Estimates for ideal, clean interfaces

With surrogate r²SCAN+rVV10, we obtain for R3m InSe(0001) covered by Fd-3m LaRh2(111) (remark: this method failed a lab check: work of separation) a work of separation of 1.3 J/m2.